Calculated results with some random noise added

diamond cubic silicon in Fd-3m, Bi_Si–V_Si pair by approximate HSE06 => binding energy (positive if they attract) (Fermi level at mid-gap) 1.88 eV